Estimates from a network trained on simulations for real and hypothetical materials (not calculations).

an ML model of the study of a defect (r2SCAN+rVV10, against HSE06's band edges) gives antisite silver on the indium sublattice (Ag_In) in AgInMn₂S₄ [Cm] (remark: further charges may be stable) a defect's formation energy in mid-gap, under the growth that favours it of 0.7 eV. ML-DFT (r2SCAN) predicts that As₃Ba₂Pd₄Sn [P4̄m2] has an estimated band gap of 0.0 eV. ML-r2SCAN+rVV10 predicts that the (001) surface of BiAuSe2 [Pnma] (from the bulk band edges) has an ionization potential of 5.7 eV. an ML model of a dielectric-dependent hybrid + SOC gives a CaTiO₃/YAlO₃ heterostructure on a (001) BiAl₀.₇₅Sc₀.₂₅O₃ substrate (remark: this method failed a lab check) a hole barrier from the first layer into the second of 0.3 eV. ML-HSE06 + SOC gives a Ga₀.₅₆₂₅In₀.₄₃₇₅P/In₀.₃₇₅Ga₀.₆₂₅As₀.₇₅P₀.₂₅ heterostructure on a (001) GaAs substrate (remark: this method failed a lab check) an electron barrier from the first layer into the second of -0.4 eV. ML-r2SCAN with HSE06 band edges gives manganese on the zirconium site (Mn_Zr) in BaF₁₀Zr₂ [C2/c] (remark: further charges may be stable) a transition level above valence band (+1/0) of 1.8 eV. ML-DFT (r2SCAN) gives LaScNb2Ga2 [C2/m] a bulk modulus of 88 GPa. ML-r2SCAN+rVV10 predicts that amorphous In65Si30Hf5 oxide (remark: a learned potential made the glass) has a formation energy of -2.3 eV/atom.